Within ML-HSE, CoBiAgF6 (P-31c) is found to have a predicted E_gap of 4.2 eV.
K2ZnSn2O6 (P4/ncc) was studied in ML-HSE, where its predicted E_gap equals 3.3 eV.
Within ML-HSE, GaScGdBO6 (P-1) is found to have a predicted E_gap of 6.4 eV.
Within ML-HSE, TiRhLaBaO6 (P2_1/m) is found to have a predicted E_gap of 2.6 eV.
Within ML-HSE, RaBaSe2O4 (P1) is found to have a predicted E_gap of 3.2 eV.
Within ML-HSE, NbCsF3Cl3 (R3m) is found to have a predicted E_gap of 4.5 eV.
CaLiNaCl4 (Imma) was studied in ML-HSE, where its predicted E_gap equals 6.7 eV.
TaTlSi3O9 (P-6c2) was studied in ML-HSE, where its predicted E_gap equals 5.5 eV.
ZnAgBa2 (R3m) was studied in ML-HSE, where its predicted E_gap equals 0.0 eV.
LaGeO3F (P-62c) was studied in ML-DD-r2SCANH with spin-orbit coupling, where its predicted E_gap equals 7.6 eV.
Within ML-G0W0 with spin-orbit coupling, NaScSe2 (I41/amd) is found to have a predicted E_gap of 2.4 eV.
InAg4Pd6Au8 (P-4m2) was studied in ML-HSE, where its predicted E_gap equals 0.0 eV.
Within ML-HSE, SrY2Se4 (Cmcm) is found to have a predicted E_gap of 1.7 eV.
Within ML-HSE, ordered Hf0.5Zr0.5SeS2 (Pm) is found to have a predicted E_gap of 1.4 eV.
Hf2Cu2O5 (P-1) was studied in ML-HSE, where its predicted E_gap equals 2.9 eV.
Within ML-HSE, LuTlCs2F6 (Fm-3m) is found to have a predicted E_gap of 6.1 eV.